Surrogate-model predictions (not calculations):

ML-r2SCAN+rVV10 gives Br₂F₄GeTl₂ in C2/m, No. 12 an effective hole mass of 1.29 m_0.
ML-r2SCAN+rVV10 predicts that Ir(001) on a Mo₂C(110) (ζ-Fe2N structure) substrate (remark: this method failed a lab check) has a reversible work per unit area to separate the interface into two free surfaces of 5.22 J m-2.
ML-r2SCAN with HSE06 band edges gives the Ni₂In₃–c-BN(001) interface (remark: this method failed a lab check) a φBn of 3.18 eV.
ML-r2SCAN+rVV10 predicts that amorphous Si48Hf44Y8 oxynitride with 50% N (remark: a learned potential made the glass) has an energy of formation from the elements of -2.34 eV/atom.
ML-r²SCAN predicts that the ZrO₂/CdV interface (remark: a learned potential made the glass; this method failed a lab check) has an EWF of 3.85 eV.
ML-r2SCAN+U+rVV10 predicts that CaF₆Ti in Fm3̄m, No. 225 has a shear modulus of elasticity of 26.0 GPa.
an ML model of a dielectric-dependent hybrid with spin–orbit coupling gives the NaNbO₃/AgTaO₃ heterojunction grown on NdGaO₃(001) (remark: this method failed a lab check) a conduction-band edge of AgTaO₃ above that of NaNbO₃ of 0.50 eV.
ML-r²SCAN gives amorphous Hf₀.₃₂P₀.₃Pb₀.₂Si₀.₁₈O₁.₉₅ (remark: a learned potential made the glass) a DC dielectric constant of 10.4.
ML-r2SCAN+rVV10 predicts that BaSnTe₃(100) [Pm3̄m] with a Cu(100) [Fm3̄m] overlayer (remark: this method failed a lab check) has a work per unit area to separate the interface into two free surfaces of 1.51 J m-2.
ML-r²SCAN gives IrSi₂Y₆ in P6̄2m, No. 189 a shear modulus of elasticity of 35.3 GPa.
ML-r2SCAN+U+rVV10 gives BrCl₂KMn in R3̄m, No. 166 an estimated bandgap of 4.31 eV.
ML-r2SCAN+rVV10 gives AgGeTe3 in C2/m an estimated bandgap of 0.00 eV.
ML-r²SCAN predicts that Rb2RuTe3S12 in Cmc21 has an effective hole mass of 4.0 m_0.
ML-r²SCAN gives Dy3YPa4O16 in P21/c (temperature: 300) a directionally averaged lattice thermal conductivity κl at 300 K for a monoisotopic composition (Peierls–Boltzmann equation, r2SCAN) of 5.2 W m⁻¹ K⁻¹.
ML-r2SCAN with HSE06's shift predicts that amorphous Ge₂₆P₂₅Se₄₉ (remark: a learned potential made the glass; this method failed a lab check) has an estimated E_Tauc of 1.30 eV.
ML-r²SCAN gives a neutral O vacancy in Co3ScO6 in R-3 (O-rich) a formation energy E_f of 3.67 eV.